Properties predicted by machine learning for known or invented materials (not first-principles results)

At the ML-r²SCAN level, the Mg2Ni3Ir(0001) surface in P63/mmc shows an electron work function of 3.67 eV.

At the ML-r²SCAN level, the Ti(La) alloy at 450 K shows a Gibbs free energy of grain boundary segregation of -0.47 eV.

According to an ML model of a dielectric-dependent hybrid+SOC, the BaZr0.25Hf0.75O3/SrSnO3 heterojunction, strained to LaInO3 (001) (remark: this method failed a lab check) has a CBO (SrSnO3 relative to BaZr0.25Hf0.75O3) of -1.85 eV.

According to ML-r²SCAN, ScZn12 on top of Si(100) has an interface energy of 0.94 J m-2.

According to ML-r²SCAN, the TaCrCu2Al2(113) surface in Amm2 has a γ_surf of 2.09 J m-2.

According to ML-r²SCAN, the CaAs2(320) surface in Pna21 has a valence band maximum below the vacuum level of 3.88 eV.

At the ML-r²SCAN level, NaPN2 in I-42d shows a shear modulus of 88 GPa.

At the ML-r²SCAN level, Ti3CrPd12 in P4/mmm shows an incompressibility of 187 GPa.

At the ML-r²SCAN level, Y4VAs2Pb6 in I-42m shows an E_f of -0.65 eV atom⁻¹.

According to ML-DD-RSH-CAM with spin-orbit coupling, Cs2S3 in C2/c has an estimated band gap of 3.84 eV.

At the ML-r²SCAN+U level, Sr2BiMo2Pb3O12 in P-1 shows a hole eff. mass of 3.04 m_0.

At the ML-r²SCAN level, the (101) surface of Rh2VIn in P4/mmm shows an electron work function of 4.32 eV.